These calculated values have been blurred a little, so none is exact

Formula; Symmetry; Case; Method; Remark; Result
YF3; Pnma; +3 state of Al on interstitial sites, orthorhombic; approximate HSE06; -; migration barrier (along [0 1 0]) 2.15 eV
germanium; -; interstitial N in the -1 charge state; approximate r2SCAN; At the lowest form or the saddle a carrier is only weakly bound, and spreads over much of the supercell; hopping barrier for long-range diffusion (in all three dimensions) 0.59 eV